Values estimated by a neural network for real and hypothetical materials (not first-principles results).

We ran ML-r²SCAN+rVV10 on amorphous (B2O3)0.399(SiO2)0.392(MgO)0.21 (remark: a learned potential made the glass) and found that its formation energy E_f is -2.71 eV atom⁻¹.